Estimates, from a fitted model

compound | ML-estimated band gap [eV]
Rb2Cr0.1H4S0.9Cl4O4, 3.02
As2La2Rb2S9, 2.63
CuTeSO, 1.42
Sr0.0455Ir0.8645Se2, 0.63
NaNbS3, 1.38
TlPd2Cl1.2Br3.8, 1.72
Si0.21Ge0.79, 0.94
BaGaPO, 2.02
Yb2MnNi0.95Cu0.05O6, 1.59
P213 Sr3Nb2S8, 2.13
Cs2Zr0.9Mo0.1Cl6 (No. 225), 3.04
KHgAsS3, 2.31
Ag2SrSi0.96Sn0.04O4, 2.56
K8Cd3SiP6, 1.52
Zn0.92Mn0.08Te, 2.29
SiCu0.25Zn0.75H2O4, 3.97
NaGe2P3 (No. 36), 1.81
Rb1.54Cu0.9Ge7.1O16, 3.34
Mg0.18Be2.82As2, 1.40
Fe3RbTe5, 0.24
Ho4S3N2, 2.24
Ba2InSb0.94As0.06Se5, 1.92
MgGaTeAs, 1.95
WO2.77F0.23, 3.27
Na6HfBe3Mo2O14, 3.68
CsGdSe2, 3.07
CoCl1.62I0.38, 3.79
Sr2Ni0.96Mg0.04WO6, 3.19
K4Hf3S7Se7, 2.13
K0.12Cs0.88Cl, 7.94
LuH6ClO4, 6.31
K1.2Na0.8Te3Se3O16, 3.46